Rough figures, taken from calculations and perturbed at random

| Crystal | Symmetry | Case | Method | Remark | Result |
|---|---|---|---|---|---|
| c-Si | - | Bi–vacancy pair (E center) (Bi(Si)–V(Si)) | approximate HSE06 | - | binding energy E_b (neutral pair from neutral constituents, energy cost of separating the pair) 2.13 eV |
| zinc-blende ZnS | F-43m | Ag on Zn's site next to a vacancy of S | approximate HSE06 | - | binding energy E_b (neutral pair from neutral constituents, energy cost of separating the pair) 1.49 eV |
| zinc-blende BN | - | C–vacancy defect pair (C(N)–V(B)) | approximate HSE06 | C_N–v_B can rearrange into a lower defect | binding energy E_b ((C(N)–V(B))^{0} formed from C(N)^{0} + V(B)^{0}, energy cost of separating the pair) 2.01 eV |
| m-HfO2 | - | Ba–Mg defect pair (Ba(Hf)–Mg(Hf)) | approximate HSE06 | - | binding energy E_b (Fermi level in the middle of the gap, energy cost of separating the pair) -0.71 eV |
| alpha-quartz SiO2 | P3221 | C on O's site next to interstitial Na | approximate HSE06 | - | binding energy E_b ((C(O)–Na(i))^{-1} formed from C(O)^{-2} + Na(i)^{+1}, energy cost of separating the pair) 2.82 eV |
| beta-Ga2O3 | - | N–N defect pair (N(O)–N(O)) | approximate HSE06 | - | binding energy E_b ((N(O)–N(O))^{0} formed from N(O)^{0} + N(O)^{0}, energy cost of separating the pair) 1.95 eV |
| baddeleyite (ZrO2) | - | F–F defect pair (F(O)–F(O)) | approximate HSE06 | - | binding energy E_b ((F(O)–F(O))^{0} formed from F(O)^{0} + F(O)^{0}, energy cost of separating the pair) -0.24 eV |
| monoclinic ordered Hf0.5Zr0.5O2 | No. 7 | Sc–Sr defect pair (Sc(Hf)–Sr(Hf)), ordered alloy phase | approximate HSE06 | - | binding energy E_b (Fermi level at the conduction band minimum, energy cost of separating the pair) -0.12 eV |
| zinc-blende CdTe | No. 216 | Ag–Ga defect pair (Ag(Cd)–Ga(Cd)) | approximate HSE06 | - | binding energy E_b ((Ag(Cd)–Ga(Cd))^{0} formed from Ag(Cd)^{-1} + Ga(Cd)^{+1}, energy cost of separating the pair) 0.13 eV |
| zinc-blende AlAs | - | O–H defect pair (O(As)–H(i)) | approximate HSE06 | - | binding energy E_b (Fermi level at the conduction band minimum, energy cost of separating the pair) 0.41 eV |
| zircon (ZrSiO4) | - | Al–Y defect pair (Al(Si)–Y(Zr)) | approximate HSE06 | the host may rearrange around Al_Si–Y_Zr(+1) | binding energy E_b ((Al(Si)–Y(Zr))^{+1} formed from Al(Si)^{+1} + Y(Zr)^{0}, energy cost of separating the pair) 0.56 eV |
| molybdenite (MoS2) | No. 194 | O–Re defect pair (O(S)–Re(Mo)) | approximate HSE06 | the donor level of Re_Mo is probably too deep | binding energy E_b ((O(S)–Re(Mo))^{+1} formed from O(S)^{0} + Re(Mo)^{+1}, energy cost of separating the pair) -0.11 eV |
| beta-Si3N4 | No. 176 | B–vacancy defect pair (B(Si)–V(N)) | approximate HSE06 | B_Si–v_N(-4) can rearrange into a lower defect; the host may rearrange around B_Si–v_N(-4); B_Si–v_N(-4) may not be converged | binding energy E_b ((B(Si)–V(N))^{-4} formed from B(Si)^{-1} + V(N)^{-3}, energy cost of separating the pair) -1.15 eV |
| zinc-blende InP | - | Se–vacancy defect pair (Se(P)–V(In)) | approximate HSE06 | Se_P–v_In(+1) can rearrange into a lower defect; Se_P–v_In can rearrange into a lower defect; v_In(0) can rearrange into a lower defect; the host may rearrange around v_In(0); v_In can rearrange into a lower defect | binding energy E_b (Fermi level at the valence band maximum, energy cost of separating the pair) 0.28 eV |
| hafnon (HfSiO4) | - | P–Y defect pair (P(Si)–Y(Hf)) | approximate HSE06 | - | binding energy E_b (Fermi level in the middle of the gap, energy cost of separating the pair) 0.44 eV |
| monoclinic ZnGaInO4 | No. 10 | Li–Mg defect pair (Li(Zn)–Mg(Zn)), ordered alloy phase | approximate HSE06 | - | binding energy E_b ((Li(Zn)–Mg(Zn))^{-1} formed from Li(Zn)^{-1} + Mg(Zn)^{0}, energy cost of separating the pair) 0.09 eV |